Machine-learning estimates, not calculations

Crystal	Space group	System	Method	Result
alpha-quartz SiO2	P3221	substitutional Nb on the Si site with a single Ge atom replacing Si as its nearest neighbour	ML-estimated HSE06	Fermi-level-dependent binding energy at mid-gap 0 eV
anatase TiO2	-	Cl_i interstitial paired with interstitial F	ML-estimated HSE06	binding energy associated with Cl_i(0) + F_i(-1) → Cl_i–F_i(-1) 0.32 eV
tetragonal SrTiO3	I4/mcm	nearest-neighbour configuration of an extra K atom between lattice sites and Sn occupying one Sr site	estimated HSE06	binding energy (positive if they attract) (Sn_Sr(+2) + K_i(+1) → Sn_Sr–K_i(+3)) 0.14 eV
hexagonal GaN	-	As-on-N substitution paired with La at a site normally held by Ga at nearest-neighbour distance	ML-predicted HSE06	binding energy associated with As_N(+1) + La_Ga(0) → As_N–La_Ga(+1) 0.08 eV
ferroelectric orthorhombic HfO2	-	vacant hafnium site beside lanthanum substituting for hafnium	ML-estimated HSE06	binding energy of the -3 complex 0.44 eV
hexagonal La2O3	P-3m1	C occupying one La site and the Re_La substitutional defect side by side	ML-predicted HSE06	association energy for C_La(-4) + Re_La(0) → C_La–Re_La(-4) 1.67 eV
ZB InP	-	one La atom in place of a host In atom and the In interstitial on neighbouring sites	ML-predicted HSE06	complex binding energy with E_F at the valence band's top 0.33 eV
monoclinic ZrO2	-	nearest-neighbor pair of a Si atom occupying a Zr site and Se replacing an O atom	surrogate HSE06	charge-neutral pair binding energy 1.48 eV
elemental silicon	-	Na interstitial paired with vanadium at a substitutional site	estimated DFT-HSE06	binding energy (positive if they attract) (vanadium_Si(-1) + Na_i(+1) → vanadium_Si–Na_i(0)) 0.76 eV
HfZrO4	Pc	F in place of one O atom beside a B atom occupying a Zr site, an ordered alloy	ML-predicted HSE06	energy lowering upon pairing, B_Zr(-3) + F_O(-1) → B_Zr–F_O(-4) 0.93 eV
theta-Al2O3	-	nearest-neighbour pair of one S atom in place of a host O atom and a single O atom replacing Al	ML-predicted HSE06	pair binding energy at total charge +2 2.08 eV
bulk 2H-MoS2	-	Ti_Mo substitution beside a Sr_Mo substitution	ML-HSE06	binding energy (positive if they attract) (Sr_Mo(-1) + Ti_Mo(-1) → Sr_Mo–Ti_Mo(-2)) 0.5 eV
crystalline InGaZnO4, with Ga and Zn ordered in rows	-	Ta on Ga's site next to interstitial N	ML-estimated HSE06	binding energy (positive if they attract) (Ta_Ga(+2) + N_i(0) → Ta_Ga–N_i(+2)) 0.2 eV
α-SnO	-	complex of a Fe_Sn substitution and substitutional manganese on the tin sublattice	ML-predicted HSE06	binding energy associated with Fe_Sn(0) + Mn_Sn(0) → Fe_Sn–Mn_Sn(0) 0.3 eV
germanium	-	complex of Pt replacing a Ge atom and Sn substituting for Ge	ML-predicted HSE06	charge-neutral pair binding energy 0.18 eV
wurtzite ZnO	P63mc	lithium replacing a zinc atom paired with a Zn_i interstitial	surrogate HSE06	charge-conserving binding energy for Li_Zn(-1) + Zn_i(+2) → Li_Zn–Zn_i(+1) 2.31 eV
β-Ga2O3	-	one Li atom in an interstitial position adjacent to Si on the Ga sublattice	ML-predicted HSE06	energy gain upon Si_Ga(+1) + Li_i(+1) → Si_Ga–Li_i(+2) -0.36 eV
cubic diamond (C)	-	interstitial Cu beside Se in place of one C atom	surrogate HSE06	neutral complex dissociation energy 1.88 eV
4H-SiC	-	Co on the C sublattice with the B-on-C substitution as its nearest neighbour	surrogate HSE06	binding energy of the neutral pair 1.57 eV
wurtzite AlN	P63mc	Cl_N-Si_Al complex	ML-estimated HSE06	fixed-charge binding energy for Cl_N(0) + Si_Al(+1) → Cl_N–Si_Al(+1) 1.24 eV
cubic BN	-	nearest-neighbor pair of a F atom occupying a N site and Al at a B site	estimated HSE06	E_B (neutral) 1.25 eV
rutile SnO2	-	P occupying one Sn site paired with Fe at an interstitial site at nearest-neighbour distance	ML-estimated HSE06	pair binding energy (P_Sn(+1) + Fe_i(0) → P_Sn–Fe_i(+1)) 0.59 eV
zinc-blende GaP	F-43m	Y atom occupying a Ga site next to a Cr_i interstitial	estimated HSE06	equilibrium binding energy at the conduction band's bottom 0.25 eV